Machine-learning estimates, not calculations

{"formula": "4H-SiC", "case": "Sc_Si-Mn_i pair", "xc": "ML-estimated HSE06", "remark": "shallow levels aren't counted", "depth of the +1/0 level below the CBM [eV]": 1.49}